Within ML-DFT (r2SCAN), Ir with Sr in solid solution (450 K) is found to have a free energy of segregation to grain boundaries of -2.29 eV.
A single Cd ↔ Zn site swap in ordered Cd₀.₅Zn₀.₅S (space group P4̄m2) (charge: 0) was studied in ML-DFT (r2SCAN), where its energy to exchange two nearby atoms equals -0.09 eV.
Within ML-DFT (r2SCAN), a stack with a mixed oxide of yttrium (75%) and cerium (25%) between amorphous SiO₂ and amorphous HfO₂ (remark: a learned potential made the glass; this method failed a lab check; the HfO2 is largely crystalline) is found to have a threshold shift of -0.442 V.
Within ML-HSE06 with spin–orbit coupling, the In₀.₅₆₂₅Al₀.₁₈₇₅Ga₀.₂₅As/In₀.₄₃₇₅Al₀.₃₇₅Ga₀.₁₈₇₅As₀.₇₅Sb₀.₂₅ heterojunction, pseudomorphic on GaAs(001) (remark: this method failed a lab check) is found to have an electron barrier from the first layer into the second of 0.29 eV.
BL CoGa₂S₄ was studied in ML-r2SCAN+rVV10 (remark: this method failed a lab check), where its work of separation equals 0.285 J/m².
Within ML-DFT (r2SCAN), a dilute solid solution of manganese in titanium (space group P6₃/mmc) is found to have a heat of solution from its element of 0.12 eV.
Within ML-r2SCAN+rVV10, the (0001) surface of Ag2F (space group P-3m1) is found to have a work function of 6.04 eV.
Ga₄Hf₃Pt₂ (space group P6̄) was studied in ML-BEEF-vdW, where its formation energy equals -0.80 eV/atom.
the magnesium tungstate (010)/tantalum(110) interface was studied in ML-r2SCAN+rVV10 with HSE06 band edges, where its electron barrier equals 0.48 eV.
Within ML-r2SCAN+rVV10, amorphous Pb40Sb15Te24Se21 (remark: a learned potential made the glass) is found to have a Young's modulus of 24.2 GPa.
GePdTm₂ (space group P2₁/m) was studied in ML-DFT (r2SCAN), where its bulk modulus equals 93 GPa.
monolayer PtSe2 on NiTe2 was studied in ML-r2SCAN+rVV10 with HSE06 band edges (remark: this method failed a lab check), where its electron barrier equals 0.68 eV.
the Ga-terminated Ti₂GaC(0001)/rhodium(111) interface was studied in ML-r2SCAN+rVV10 (remark: this method failed a lab check), where its work of separation equals 4.53 J/m².
Within ML-DFT (r2SCAN), CeCo₉Si₄ (space group I4/mcm) is found to have a plasma frequency of 2.06 eV.
Ba₂CuRhZn₆ (space group Fm3̄m) was studied in ML-DFT (r2SCAN), where its formation energy equals -0.26 eV/atom.
Within ML-r2SCAN+rVV10, Br₂H₆LiN₂Na (space group P2₁/m) is found to have an estimated band gap of 4.93 eV.
lanthanum dihydride (111) [Fm3̄m] on a Ca₂ZnN₂(001) [I4/mmm] substrate was studied in ML-r2SCAN+rVV10 (remark: this method failed a lab check), where its work of separation equals 0.83 J/m².
HfVBr6 (space group C2/m) was studied in ML-r2SCAN+U+rVV10, where its electron effective mass equals 1.99 m_e.
The (010) surface of CaNd2As2O7 (space group Cc) was studied in ML-DFT (r2SCAN), where its surface energy equals 0.74 J/m2.
Within ML-r2SCAN+rVV10, AsI₃Po₃Y₂ (space group C2/m) is found to have a hole mass of 0.60 m_e.
Within ML-hybrid DFT (HSE06), the (123̄1) surface of F₂FeGaO₃Sr (space group P6₃/m) (from the bulk band edges) is found to have an ionization potential of 7.64 eV.
Within ML-HSE06 with spin–orbit coupling, In0.625Al0.375As0.625Sb0.375/Al0.625Ga0.375As0.5625Sb0.4375 on InP(001) (remark: this method failed a lab check) is found to have an electron barrier from the first layer into the second of 0.50 eV.
Within ML-r2SCAN with HSE06 band edges, ScRh₃ in contact with aluminum phosphide (001) (remark: this method failed a lab check) is found to have an electron barrier of 0.56 eV.
Ca3Pt4As4 (space group Immm) was studied in ML-DFT (r2SCAN), where its bulk modulus equals 103 GPa.